formula & symmetry & theory & electron Frohlich coupling \\
\hline
KLuSe$_6$TeZn$_5$ & #2 & ML-r2SCAN+rVV10 and r2SCAN & 0.90 \\
Cu$_2$LiPS$_4$ & #31 & ML-r2SCAN+rVV10 and r2SCAN & 0.54 \\
BiF$_{12}$Na$_3$Sb$_2$ & #4 & ML-DFT (r2SCAN) & 8.2 \\
Bi$_2$La$_4$Te$_9$ & #62 & ML-r2SCAN+rVV10 and r2SCAN & 0.75 \\
AsBi$_2$Mg$_4$Rb & #123 & ML-r2SCAN+rVV10 and r2SCAN & 0.66 \\
Cd4MnSe5 & R3m & ML-DFT (r2SCAN) & 0.44 \\
Be$_3$Cu$_2$Ge$_3$Se$_{12}$Zn$_4$ & #156 & ML-DFT (r2SCAN) & 0.63 \\
BeO$_6$Ta$_2$ & #136 & ML-DFT (r2SCAN) & 3.08 \\
BaCaSn$_2$Te$_6$ & #31 & ML-DFT (r2SCAN) & 0.74 \\
Bi$_3$H$_4$Mo$_3$O$_{16}$SbW & #8 & ML-DFT (r2SCAN) & 4.4 \\
Sr2Ta2GeTeO12 & Pna21 & ML-DFT (r2SCAN) & 3.32 \\
ErLiO$_8$W$_2$ & #13 & ML-DFT (r2SCAN) & 6.1 \\
LaSBr & Pbca & ML-DFT (r2SCAN) & 3.9 \\
BaCa2(AsO4)2 & R-3 & ML-DFT (r2SCAN) & 2.97 \\
CdMg$_2$O$_4$Zn & #121 & ML-r2SCAN+rVV10 and r2SCAN & 0.98 \\
O$_3$RaSn & #148 & ML-DFT (r2SCAN) & 1.83 \\